Machine-learning estimates, not calculations

{"compound": "Pm-3m PdCu3(100) on Fm-3m Pt(111)", "method": "estimated r2SCAN+rVV10", "work per unit area to separate the interface into two free surfaces [J/m^2]": 4.06}
{"compound": "NiSi(111) on an Er(10-11) substrate", "method": "estimated r2SCAN+rVV10", "work per unit area to separate the interface into two free surfaces [J/m^2]": 3.76}
{"compound": "ZrTe2(0001) on a TiS3(10-1) substrate", "method": "estimated r2SCAN+rVV10", "remark": "this method failed a lab check: work of separation", "work per unit area to separate the interface into two free surfaces [J/m^2]": 0.3}
{"compound": "Fm-3m Ni(111) on P6/mmm BaAg5(0001)", "method": "estimated r2SCAN+rVV10", "work per unit area to separate the interface into two free surfaces [J/m^2]": 2.53}